Surrogate-model predictions for real and hypothetical materials:

At the ML-r2SCAN+rVV10 with HSE06 band edges level, Pbcn MgNb2O6(110) on P-3m1 Mg3Sb2(10-11) shows a band offset VBM(MgNb2O6) − VBM(Mg3Sb2) of -4.6 eV.
According to ML-r2SCAN+rVV10 with HSE06 band edges, tetragonal CuGaSe2 (110) covered by orthorhombic NaMgF3 (001) has a band offset VBM(NaMgF3) − VBM(CuGaSe2) of -5.8 eV.
According to ML-r2SCAN+rVV10 with HSE06 band edges, rhombohedral In6WO12 (0001) covered by hexagonal CdSe (10-10) has a band offset VBM(CdSe) − VBM(In6WO12) of 2.1 eV.
At the ML-r2SCAN+rVV10 with HSE06 band edges level, tetragonal SrAu2O4 (110) covered by hexagonal LiNbO2 (0001) shows a band offset VBM(LiNbO2) − VBM(SrAu2O4) of 1.7 eV.